Learned estimates of DFT results for known or invented materials (not calculations).

* W2BaPt3 in No. 25: ML-DFT (r2SCAN) plasma frequency 4.27 eV